Estimated by a model fitted to DFT

ordered Hf0.5Zr0.5O2 (space group Pc), (B_Zr–S_O) defect complex, alloy with ordered site occupancy by surrogate hybrid DFT (HSE06) (remark: shallow levels aren't counted) → trap level E_t − E_v (5+/3+) 1.37 eV